Surrogate-model predictions for real and hypothetical materials (not calculations)

* BaMg4Pd2 (P42/mnm), (211) surface: ML-r2SCAN work function Φ 3.2 eV
* Ta5Si3 (I4/mcm), (211) surface: ML-LDA work function Φ 4.5 eV
* YThO2 (P63/m), (11-20) surface: ML-r2SCAN work function Φ 2.8 eV
* Sn4Mg4Sr3(101) surface (Immm, no. 71): ML-r2SCAN work function Φ 2.8 eV
* Y6Mg5Co3Bi4O30 (P21/c), (100) surface: ML-r2SCAN work function Φ 5.6 eV
* ZnCsF4(212) surface (P4/mmm, no. 123): ML-r2SCAN work function Φ 6.9 eV
* Nb2N (R-3m), (10-17) surface: ML-PBEsol work function Φ 3.9 eV
* RhNiB(10-1) surface (C2/m, no. 12): ML-r2SCAN work function Φ 4.9 eV
* SnAg3(021) surface (Pmmn, no. 59): ML-RPBE work function Φ 4.1 eV
* Ga13Mn2(01-1) surface (P-1, no. 2): ML-r2SCAN work function Φ 4.2 eV
* Ru2ThB2(101) surface (Fddd, no. 70): ML-r2SCAN work function Φ 3.7 eV
* Hf3B4Mg2(0001) surface (P-6m2, no. 187): ML-r2SCAN work function Φ 4.0 eV
* Au2CuSc6(010) surface (Fmmm, no. 69): ML-PBEsol work function Φ 3.5 eV
* In2Pd4La(111) surface (Pbcn, no. 60): ML-r2SCAN work function Φ 3.8 eV
* W5Mo3N3 (C2/m), (101) surface: ML-PBEsol work function Φ 4.4 eV
* Ru9Mg2Ho(10-11) surface (R-3m, no. 166): ML-r2SCAN work function Φ 3.7 eV